Neither calculated nor measured, every value below is a machine-learned model's estimate of what the named method would find. Some random noise has been added.

[ML-predicted DFT-HSE06] The Eb (neutral pair from neutral constituents, energy released on pairing) for a complex of molybdenum in an interstitial position and molybdenum in an interstitial position in rutile (titanium dioxide) is about 0.5 eV.
Note that the ML-predicted DFT-HSE06 binding energy (positive if they attract) (between neutral defects) for a C–La defect pair (C_{i}–La_{C}) in diamond (C) is 2.8 eV.
For the cobalt (0001)/N-ended molybdenum mononitride (11-20) stack with 6.3 atoms/nm² of O between the layers (remark: not checked against measurements), the ML-predicted DFT-r2SCAN relaxed work of adhesion is about 0.77 J m⁻².
The predicted segregation energy for an interstitial N atom at the erbium/silicon (100) interface (remark: an idealized interface), using ML-predicted DFT-r2SCAN, is -3.7 eV.
Here the segregation energy for a single Mo interstitial located at the germanium (100)/Gd3Si5 (AlB2 type with ordered vacancies) boundary (remark: an idealized interface) is given by ML-predicted DFT-r2SCAN as about -3.1 eV.
Result for an interstitial boron atom paired with an interstitial cobalt atom in zincblende Si0.5Ge0.5 (ordered arrangement of the alloy atoms), ML-predicted DFT-HSE06 level, E_bind for neutral defects (> 0 is attractive): about 2.2 eV.
